Within ML-HSE06, a (102) slab of tetragonal cesium samarium fluoride (CsSm$_{3}$F$_{10}$) (space group I$\bar{4}$2m) (from the bulk band edges) (remark: 4f levels left out) is found to have an ionization energy of 9.6 eV. triclinic C$_{12}$H$_{18}$Br$_{2}$N$_{2}$O$_{2}$ (100) (space group P$\bar{1}$) (from the bulk band edges) was studied in ML-r2SCAN, where its ionization energy equals 5.8 eV. monoclinic Ba$_{4}$ZrTiTe$_{4}$S$_{4}$ (100) (space group P2$_{1}$/m) (from the bulk band edges) was studied in ML-r2SCAN+rVV10, where its ionization energy equals 4.6 eV. Within ML-r2SCAN+rVV10, a (001) slab of orthorhombic barium lanthanum copper selenide (BaLaCuSe$_{3}$) (space group Cmcm) (from the bulk band edges) is found to have an ionization energy of 4.7 eV. Within ML-r2SCAN+rVV10, a (001) slab of orthorhombic barium neodymium sulfide (BaNd$_{2}$S$_{4}$) (space group Pnma) (from the bulk band edges) (remark: 4f levels left out) is found to have an ionization energy of 5.8 eV. The (100) surface of Ge2As2S7 (space group Pna21) (from the bulk band edges) was studied in ML-HSE06, where its ionization energy equals 6.7 eV. Within ML-HSE06, the (010) surface of AlPoCl (space group Pnnm) (from the bulk band edges) is found to have an ionization energy of 6.6 eV. Within ML-HSE06, a (111) slab of monoclinic barium vanadium oxide (BaV$_{2}$O$_{6}$) (space group C2/m) (from the bulk band edges) is found to have an ionization energy of 8.4 eV. Within ML-r2SCAN, the (112) surface of I2AsP (space group P-4m2) (from the bulk band edges) is found to have an ionization energy of 5.4 eV. orthorhombic CuSO$_{3}$ (001) (space group Pnma) (from the bulk band edges) was studied in ML-HSE06, where its ionization energy equals 7.3 eV. A (01$\bar{1}$5) slab of rhombohedral strontium platinum oxide (Sr$_{2}$Pt$_{3}$O$_{8}$) (space group R$\bar{3}$m) (from the bulk band edges) was studied in ML-HSE06, where its ionization energy equals 5.6 eV. Within ML-r2SCAN, monoclinic SrSeO$_{4}$ (10$\bar{1}$) (space group P2$_{1}$/m) (from the bulk band edges) is found to have an ionization energy of 8.0 eV. A (100) slab of tetragonal calcium silver vanadium oxide (CaAg$_{2}$V$_{4}$O$_{12}$) (space group P4/nbm) (from the bulk band edges) was studied in ML-HSE06, where its ionization energy equals 7.6 eV. A (10$\bar{1}$) slab of monoclinic gallium sulfide (Ga$_{2}$S$_{3}$) (space group P2$_{1}$/c) (from the bulk band edges) was studied in ML-HSE06, where its ionization energy equals 7.0 eV. Within ML-HSE06, a (110) slab of monoclinic magnesium tin oxide (Mg$_{2}$Sn$_{3}$O$_{8}$) (space group C2/m) (from the bulk band edges) is found to have an ionization energy of 8.3 eV. Within ML-r2SCAN, a (001) slab of orthorhombic beryllium tantalum oxide (BeTa$_{2}$O$_{6}$) (space group Pbcn) (from the bulk band edges) is found to have an ionization energy of 8.3 eV.